Approximate values: calculated results with some random noise added.

Note on monoclinic HfZrO4(001) [ferroelectric hafnia (100)]/SiO2(001) [P4_12_12]: valence offset (film less substrate) with approximate r2SCAN+rVV10 with HSE06 band edges is about 1.4 eV.
For cubic BeSe(110)/cubic CdTe(110), the valence offset (film less substrate) at the approximate r2SCAN+rVV10 with HSE06 band edges level of theory is -0.4 eV.
The valence offset (film less substrate) for P63/mmc SrAgP(10-10) on P42/mnm MnO2(100), according to approximate r2SCAN+rVV10 with HSE06 band edges, is about 2.14 eV.
In this work, the valence offset (film less substrate) for F-43m ZnS(100) on I4/mmm Ba4Sb2O(001) at the approximate r2SCAN+rVV10 with HSE06 band edges level is -2.0 eV.
For P63/mmc MoS2(0001) on Fm-3m GeTe(111), the valence offset (film less substrate) expected from approximate r2SCAN+rVV10 with HSE06 band edges is -1.73 eV.
Method: approximate r2SCAN+rVV10 with HSE06 band edges; property: valence offset (film less substrate); structure: Fddd BaAu2P4(011) on P63/mmc InGaO3(10-10); value: about 2.9 eV.
The value we adopt for the approximate r2SCAN+rVV10 with HSE06 band edges valence offset (film less substrate) of chalcopyrite CuInTe2(110)/rhombohedral RbPrSe2(10-14) (remark: 4f levels left out) is about 1.88 eV.
We consider pyrochlore La2Zr2O7(110)/cubic BaF2(110), for which the approximate r2SCAN+rVV10 with HSE06 band edges valence offset (film less substrate) is about 2.47 eV.
Based on approximate r2SCAN+rVV10 with HSE06 band edges, the valence offset (film less substrate) for rhombohedral InF3(01-12)/ferroelectric orthorhombic ZrO2(210) is estimated at -2.45 eV.
In the approximate r2SCAN+rVV10 with HSE06 band edges description of cubic Cu3NbS4(110)/orthorhombic LaFeO3(100), the valence offset (film less substrate) is 1.29 eV.
Entry for orthorhombic Sr2Si(001)/orthorhombic InS(100): approximate r2SCAN+rVV10 with HSE06 band edges valence offset (film less substrate) = 1.5 eV.
For rock-salt LiH(100)/hexagonal Al5C3N(0001), the valence offset (film less substrate) expected from approximate r2SCAN+rVV10 with HSE06 band edges is -0.76 eV.
In approximate r2SCAN+rVV10 with HSE06 band edges, the valence offset (film less substrate) associated with cubic AlP(110)/orthorhombic GdAlO3(001) (remark: 4f levels left out) is 3.11 eV.
In approximate r2SCAN+rVV10 with HSE06 band edges, the valence offset (film less substrate) associated with hexagonal GaS(0001)/rhombohedral SmSI(0001) (remark: 4f levels left out) is about 0.9 eV.
